Neither calculated nor measured, every value below is a machine-learned model's estimate of what the named method would find. Some random noise has been added.

Note on an extra C atom between lattice sites trapped by a vacancy decorated with two P on adjacent substitutional sites in silicon (remark: all defects neutral): interstitial-to-cluster binding energy with ML-HSE06 is 3.2 eV.
System: the nearest-neighbour pair of one Cd atom in place of a host Ge atom and a single Cr interstitial in germanium; functional: ML-HSE06; pair binding energy (energy of the isolated neutral defects minus that of the neutral pair): about 1.5 eV.
Note that the ML-HSE06 binding energy (drop in energy from two distant neutral defects to one neutral pair) for a defect pair in Si (Fd-3m) with an extra Pt atom between lattice sites next to substitutional Na on the Si site is 3.24 eV.
The ML-HSE06 binding energy (neutral pair relative to its separate neutral parts, positive if bound) for a complex of S occupying one Ge site and an extra F atom between lattice sites at nearest-neighbour separation in SiGe is 2.2 eV.
In the case of Mg occupying one Si site in the first coordination shell of interstitial H in SiGe (F-43m), the pair binding strength (energy by which the neutral pair lies below its separate neutral constituents) from ML-HSE06 is 1.49 eV.
Property: attachment energy (one extra neutral interstitial joining a neutral cluster, positive if bound); system: the complex formed when one Cu atom in an interstitial position joins a dopant-vacancy complex of composition ZnV in Si; ML-HSE06 value: 3.0 eV.
When a vacant site bordered by one Sn and two Be in substitutional positions in silicon is treated with ML-HSE06, the cluster binding energy (isolated neutral vacancy and dopants minus the neutral cluster) is 4.2 eV.
The binding energy (separated minus paired, all defects neutral) for a complex of substitutional As on the Si site and substitutional S at nearest-neighbour separation in silicon, according to ML-HSE06, is 1.19 eV.
The ML-HSE06 number for the neutral complex binding energy of one Au atom in an interstitial position and substitutional vanadium on the Ge site in adjacent positions in the germanium lattice is 2.2 eV.
As for one H atom in an interstitial position attached to a cluster of one Sb substituted next to a vacancy in Si, the incremental binding energy (separate cluster and interstitial minus the combined complex, all neutral) with ML-HSE06 comes out at 2.47 eV.
The ML-HSE06 binding energy for interstitial Ti and an extra Ni atom between lattice sites on neighbouring sites in Ge (remark: all defects neutral) is about 1.1 eV.
The table lists the ML-HSE06 neutral-interstitial binding energy for an extra Na atom between lattice sites bound to the dopant-decorated vacancy C4V in silicon as 4.70 eV.
Using ML-HSE06, we find that the pair binding energy for SiGe (F-43m) containing substitutional N on the Ge site and an extra Zr atom between lattice sites as nearest neighbours (remark: all defects neutral) is 2.4 eV.
